Properties predicted by machine learning for possibly hypothetical materials (not simulated directly).

Task: estimate the ML model of a dielectric-dependent hybrid + SOC result for the SrSnO3/BiAlO3 heterojunction, coherently strained to (001)-oriented CaZr0.5Ge0.5O3 (remark: this method failed a lab check).
Answer: electron barrier from SrSnO3 into BiAlO3 -0.56 eV

Task: estimate the ML model of a dielectric-dependent hybrid + SOC result for the KTaO3/Sr0.5Pb0.5ZrO3 heterojunction, coherently strained to (001)-oriented Sr0.5Ca0.5SnO3 (remark: this method failed a lab check).
Answer: electron barrier from KTaO3 into Sr0.5Pb0.5ZrO3 1.41 eV

Q: What does an ML model of a dielectric-dependent hybrid + SOC give for the K0.5Na0.5TaO3/CaSnO3 heterojunction, coherently strained to (001)-oriented KTa0.25Nb0.75O3 (remark: this method failed a lab check)?
A: The electron barrier from K0.5Na0.5TaO3 into CaSnO3 is 0.37 eV.

Task: estimate the ML model of a dielectric-dependent hybrid + SOC result for Na0.5Ag0.5TaO3/Sr0.5Ca0.5ZrO3 on LSAT(001) (remark: this method failed a lab check).
Answer: electron barrier from Na0.5Ag0.5TaO3 into Sr0.5Ca0.5ZrO3 1.69 eV

Task: estimate the ML model of a dielectric-dependent hybrid + SOC result for the β-Sc1.5In0.25Bi0.25O3/β-Al0.75In0.5Ga0.75O3 heterojunction, coherently strained to (010)-oriented β-Al0.25Ga1.75O3 (remark: this method failed a lab check).
Answer: electron barrier from β-Sc1.5In0.25Bi0.25O3 into β-Al0.75In0.5Ga0.75O3 -0.74 eV

Q: What does an ML model of a dielectric-dependent hybrid + SOC give for the β-Al0.75In0.5Ga0.75O3/β-Al0.75In0.25GaO3 heterojunction, coherently strained to (010)-oriented β-Al0.5In0.25Ga1.25O3 (remark: this method failed a lab check)?
A: The electron barrier from β-Al0.75In0.5Ga0.75O3 into β-Al0.75In0.25GaO3 is 0.54 eV.

Q: What does an ML model of a dielectric-dependent hybrid + SOC give for the SrHf0.5Ti0.5O3/KTaO3 heterojunction, coherently strained to (001)-oriented LaAl0.75Ga0.25O3 (remark: this method failed a lab check)?
A: The electron barrier from SrHf0.5Ti0.5O3 into KTaO3 is -1.02 eV.

Q: What does an ML model of a dielectric-dependent hybrid + SOC give for the LaScO3/Ba0.5Pb0.5HfO3 heterojunction, coherently strained to (001)-oriented Sr0.5Pb0.5ZrO3 (remark: this method failed a lab check)?
A: The electron barrier from LaScO3 into Ba0.5Pb0.5HfO3 is -1.43 eV.

Task: estimate the ML model of a dielectric-dependent hybrid + SOC result for the BiAl0.75Ga0.25O3/KTa0.25Nb0.75O3 heterojunction, coherently strained to (001)-oriented LaGaO3 (remark: this method failed a lab check).
Answer: electron barrier from BiAl0.75Ga0.25O3 into KTa0.25Nb0.75O3 -0.53 eV

Task: estimate the ML model of a dielectric-dependent hybrid + SOC result for the β-Al1.25In0.5Ga0.25O3/β-Al0.25In0.25Ga1.5O3 heterojunction, coherently strained to (−201)-oriented β-Ga2O3 (remark: this method failed a lab check).
Answer: electron barrier from β-Al1.25In0.5Ga0.25O3 into β-Al0.25In0.25Ga1.5O3 -0.51 eV

Task: estimate the ML model of a dielectric-dependent hybrid + SOC result for K0.5Ag0.5TaO3/BaTiO3 on K0.5Na0.5NbO3(001) (remark: this method failed a lab check).
Answer: electron barrier from K0.5Ag0.5TaO3 into BaTiO3 -0.24 eV

Task: estimate the ML model of a dielectric-dependent hybrid + SOC result for Ba0.5Sr0.5Hf0.5Sn0.5O3/KNbO3 on Ba0.5Pb0.5TiO3(001) (remark: this method failed a lab check).
Answer: electron barrier from Ba0.5Sr0.5Hf0.5Sn0.5O3 into KNbO3 -3.47 eV

Task: estimate the ML model of a dielectric-dependent hybrid + SOC result for the La0.5Y0.5InO3/SrHfO3 heterojunction, coherently strained to (001)-oriented LaScO3 (remark: this method failed a lab check).
Answer: electron barrier from La0.5Y0.5InO3 into SrHfO3 0.89 eV

Q: What does an ML model of a dielectric-dependent hybrid + SOC give for the PbHf0.25Ti0.75O3/EuSnO3 heterojunction, coherently strained to (001)-oriented CaTiO3 (remark: this method failed a lab check)?
A: The electron barrier from PbHf0.25Ti0.75O3 into EuSnO3 is 0.57 eV.

Task: estimate the ML model of a dielectric-dependent hybrid + SOC result for Y0.5Bi0.5InO3/AgNb0.75Sb0.25O3 on NdGaO3(001) (remark: this method failed a lab check).
Answer: electron barrier from Y0.5Bi0.5InO3 into AgNb0.75Sb0.25O3 -2.03 eV

Task: estimate the ML model of a dielectric-dependent hybrid + SOC result for the β-Al0.25In0.5Ga1.25O3/β-In0.25Ga1.75O3 heterojunction, coherently strained to (−201)-oriented β-Al1.25In0.25Ga0.5O3 (remark: this method failed a lab check).
Answer: electron barrier from β-Al0.25In0.5Ga1.25O3 into β-In0.25Ga1.75O3 0.01 eV

Task: estimate the ML model of a dielectric-dependent hybrid + SOC result for the KSbO3/PbSnO3 heterojunction, coherently strained to (001)-oriented SrTiO3 (remark: this method failed a lab check).
Answer: electron barrier from KSbO3 into PbSnO3 2.69 eV

Q: What does an ML model of a dielectric-dependent hybrid + SOC give for the SrSnO3/Ba0.5Sr0.5Sn0.75Ge0.25O3 heterojunction, coherently strained to (001)-oriented KTaO3 (remark: this method failed a lab check)?
A: The electron barrier from SrSnO3 into Ba0.5Sr0.5Sn0.75Ge0.25O3 is -0.87 eV.

Q: What does an ML model of a dielectric-dependent hybrid + SOC give for BaTiO3/LaScO3 on CaHfO3(001) (remark: this method failed a lab check)?
A: The electron barrier from BaTiO3 into LaScO3 is 2.80 eV.

Q: What does an ML model of a dielectric-dependent hybrid + SOC give for the PbZr0.25Sn0.75O3/SrHf0.75Sn0.25O3 heterojunction, coherently strained to (001)-oriented PbZr0.25Sn0.75O3 (remark: this method failed a lab check)?
A: The electron barrier from PbZr0.25Sn0.75O3 into SrHf0.75Sn0.25O3 is 1.86 eV.

Q: What does an ML model of a dielectric-dependent hybrid + SOC give for the BiAl0.75Sc0.25O3/LaAlO3 heterojunction, coherently strained to (001)-oriented Sr0.5Pb0.5HfO3 (remark: this method failed a lab check)?
A: The electron barrier from BiAl0.75Sc0.25O3 into LaAlO3 is 1.52 eV.

Task: estimate the ML model of a dielectric-dependent hybrid + SOC result for the PbSnO3/BiScO3 heterojunction, coherently strained to (001)-oriented Sr0.5Ca0.5ZrO3 (remark: this method failed a lab check).
Answer: electron barrier from PbSnO3 into BiScO3 0.65 eV

Q: What does an ML model of a dielectric-dependent hybrid + SOC give for La0.5Bi0.5ScO3/CaSnO3 on BiScO3(001) (remark: this method failed a lab check)?
A: The electron barrier from La0.5Bi0.5ScO3 into CaSnO3 is -0.66 eV.

Task: estimate the ML model of a dielectric-dependent hybrid + SOC result for the BaTi0.5Ge0.5O3/LaScO3 heterojunction, coherently strained to (001)-oriented KNbO3 (remark: this method failed a lab check).
Answer: electron barrier from BaTi0.5Ge0.5O3 into LaScO3 1.91 eV